ML estimates for possibly hypothetical materials.

Cu2RhHf (space group Pmmn), (021) face by ML-r2SCAN -> work function 4.34 eV
film of Pd(111) on LaGaO3(120) (orthorhombic perovskite type) by ML-r2SCAN+rVV10 with HSE06 band edges -> electron barrier 3.01 eV
MoNi3 contact on c-BN(110) by ML-r2SCAN -> interface energy 3.96 J/m²
AuLa5 (space group Cm) by ML-r2SCAN -> energy of formation -0.27 eV per atom
cubic ZnFe2O4(110) on top of cubic AlAs(110) by ML-r2SCAN+rVV10 with HSE06 band edges -> valence offset (film less substrate) -1.51 eV
Sr0.5Ca0.5SnO3/KNbO3 on PbSn0.5Ti0.5O3(001) by an ML model of a dielectric-dependent hybrid + spin-orbit coupling (remark: this method failed a lab check) -> electron barrier from the first layer into the second -1.06 eV
Ti8Y6C4S3N7 (space group P4mm) by ML-r2SCAN -> energy of formation -1.66 eV per atom
Hf2PuPoO8 (space group P1) by ML-r2SCAN+U -> estimated band gap 1.65 eV
MnSi contact on diamond(110) by ML-r2SCAN with HSE06 band edges (remark: this method failed a lab check) -> electron barrier 4.29 eV
monolayer MoTe2 on Au(110) by ML-r2SCAN+rVV10 with HSE06 band edges (remark: this method failed a lab check) -> electron barrier 0.54 eV
Tc4ZnO8 (space group Cm) by ML-r2SCAN+U -> estimated band gap 0.48 eV
GaAgSiS4 (space group I-4), (100) face by ML-r2SCAN+rVV10 -> ionization potential 6.49 eV
crystalline Ti3V on amorphous HfO2 with 2 O/nm² between them by ML-r2SCAN (remark: a learned potential made the glass; this method failed a lab check) -> effective work function 3.60 eV
MgTe (space group F-43m), substitutional antimony on the tellurium site (Sb_{Te}) by ML-r2SCAN+rVV10 with HSE06 band edges (remark: further charges may be stable) -> transition level above valence band (0/-1) 1.25 eV
Al2CuMnCa (space group I-4m2) by ML-r2SCAN -> plasma frequency 4.34 eV
tetragonal InGaAs2(112) [zincblende (110)] covered by cubic TiN(100) by ML-r2SCAN+rVV10 with HSE06 band edges (remark: this method failed a lab check) -> electron barrier 0.16 eV
amorphous La95Ti5 oxide by ML-r2SCAN (remark: a learned potential made the glass) -> static dielectric constant 26.5
Zr4B3Mo4 (space group P-1) by ML-r2SCAN -> plasma frequency 2.80 eV
Si0.96875Ge0.03125/In0.25Al0.75As0.875P0.125 interface, strained to AlAs (001) by ML-HSE06 + spin-orbit coupling (remark: this method failed a lab check) -> electron barrier from the first layer into the second 0.70 eV
R-3c RhF3(01-12) on I4/mmm NbGa3(001) by ML-r2SCAN+rVV10 (remark: this method failed a lab check) -> work of separation 2.65 J/m²
KH2PO4 (space group P21/c), substitutional fluorine on the oxygen site (F_{O}) by ML-HSE06 (remark: further charges may be stable) -> transition level above valence band (0/-1) 4.46 eV
Ta5B6 contact on Si(110) by ML-r2SCAN with HSE06 band edges (remark: this method failed a lab check) -> electron barrier 0.51 eV
SnGaIr2La (space group P4/nmm) by ML-r2SCAN -> plasma frequency 3.69 eV
Mg3Ti (space group I4/mmm), (118) face by ML-r2SCAN -> surface energy 1.14 J/m²
fcc Cu, dilute solid solution of gallium by ML-r2SCAN -> heat of solution from its element -0.45 eV
78SiO2–22Sc2O3 glass (mol%) by ML-r2SCAN (remark: a learned potential made the glass) -> formation energy -3.15 eV/atom
Hf3Mn3Te2O16 (space group Cm) by ML-HSE06 -> estimated band gap 1.94 eV
Zn5Te4Se (space group P3m1), (11-20) face by an ML model of the study of adsorption in HSE06 (starting from r2SCAN+rVV10's structures) -> adsorption energy of O by HSE06 2.04 eV
HgBeSe2 (space group P-4m2), pair of Be_Hg and Hg_Be antisite defects, charge: 0 by ML-r2SCAN+rVV10 -> energy to exchange two nearby atoms 0.02 eV
cubic AlAs(110) on top of perovskite NdScO3(101), lattice match 2 by ML-r2SCAN+rVV10 with HSE06 band edges (remark: 4f levels left out) -> valence offset (film less substrate) 2.58 eV
Be2Ge2Sb3P (space group C2), for T = 300 K by ML-r2SCAN+rVV10 -> isotopically pure lattice thermal conductivity 34 W/(m K)
amorphous W65Si27Mo8 oxide by ML-r2SCAN+rVV10 (remark: a learned potential made the glass) -> formation energy -2.37 eV/atom